Estimated by a model fitted to DFT

Ta<sub>2</sub>AlC(0001) (P6<sub>3</sub>/mmc) on a WS<sub>2</sub>(0001) (P6<sub>3</sub>/mmc) substrate by estimated r²SCAN+rVV10 (remark: this method failed a lab check: work of separation) → interface separation energy 2.2 J/m^2
Fm-3m Fe3Si(111) on C2/m MnPS3(001) by estimated r²SCAN+rVV10 (remark: this method failed a lab check: work of separation) → interface separation energy 1.7 J/m^2
ZrRu(110) (Pm-3m) on a CoGe<sub>2</sub>(201) (Cmce) substrate by estimated r²SCAN+rVV10 → interface separation energy 3.5 J/m^2
I4/mmm In(001) on Pm-3m Ca3BiN(110) by estimated r²SCAN+rVV10 (remark: this method failed a lab check: work of separation) → interface separation energy 1.1 J/m^2
ZrTe(10-11) (P-6m2) on a HfSi(110) (Pnma) substrate by estimated r²SCAN+rVV10 → interface separation energy 2.5 J/m^2
Na<sub>4</sub>OI<sub>2</sub>(001) (I4/mmm) on a CaWO<sub>4</sub>(001) (I4<sub>1</sub>/a) substrate by estimated r²SCAN+rVV10 → interface separation energy 0.3 J/m^2
CoSn(0001) (P6/mmm) on a NbAs<sub>2</sub>(20-1) (C2/m) substrate by estimated r²SCAN+rVV10 → interface separation energy 2.8 J/m^2
WSi<sub>2</sub>(101) (I4/mmm) on a LaCd(111) (Pm-3m) substrate by estimated r²SCAN+rVV10 → interface separation energy 2.5 J/m^2
Ag(100) (Fm-3m) on a MnBi(10-10) (P6<sub>3</sub>/mmc) substrate by estimated r²SCAN+rVV10 → interface separation energy 1.3 J/m^2
HfIr<sub>3</sub>(100) (Pm-3m) on an Ag<sub>2</sub>ZnSnS<sub>4</sub>(001) (I-42m) substrate by estimated r²SCAN+rVV10 (remark: this method failed a lab check: work of separation) → interface separation energy 2.6 J/m^2
Ta<sub>2</sub>Ni(211) (I4/mcm) on a TiC(100) (Fm-3m) substrate by estimated r²SCAN+rVV10 → interface separation energy 3.8 J/m^2
Pb(111) (Fm-3m) on a B<sub>6</sub>O(0001) (R-3m) substrate by estimated r²SCAN+rVV10 (remark: this method failed a lab check: work of separation) → interface separation energy 2 J/m^2
I41/amd Zr9S2(001) on Im-3m W(100) by estimated r²SCAN+rVV10 → interface separation energy 5.8 J/m^2
Im-3m Na(110) on Im-3m Cs(100) by estimated r²SCAN+rVV10 → interface separation energy 0.2 J/m^2
Fm-3m Na2Se(111) on Fm-3m AgBr(110) by estimated r²SCAN+rVV10 → interface separation energy 0.6 J/m^2
Cu<sub>3</sub>Au(110) (Pm-3m) on a ThSiO<sub>4</sub>(110) (I4<sub>1</sub>/amd) substrate by estimated r²SCAN+rVV10 (remark: this method failed a lab check: work of separation) → interface separation energy 1.2 J/m^2